K3Bi3SbSe8 (Fmmm, orthorhombic) by ML-r2SCAN+rVV10 → bulk modulus 33.4 GPa